Estimated by a model fitted to DFT

formula  space group  case  theory  result
fluorite calcium difluoride  -  N–N complex (N(F)–N(F))  ML-estimated HSE06  binding energy (Fermi level in the middle of the gap, isolated defects minus complex) 1.21 eV
wurtzite AlN  P63mc  Re on Al's site next to interstitial N  estimated HSE06  binding energy (Re(Al)²⁺ + N(i)¹⁺ → (Re(Al)–N(i))³⁺, isolated defects minus complex) -0.57 eV
c-boron monoarsenide  -  Ta–vacancy complex (Ta(B)–V(B))  surrogate HSE06  binding energy (Ta(B)¹⁺ + V(B)²⁻ → (Ta(B)–V(B))¹⁻, isolated defects minus complex) 2.38 eV
4H-carborundum  -  Be–H complex (Be(C)–H(i))  surrogate HSE06  binding energy (Be(C)¹⁻ + H(i)¹⁺ → (Be(C)–H(i))⁰, isolated defects minus complex) 2.13 eV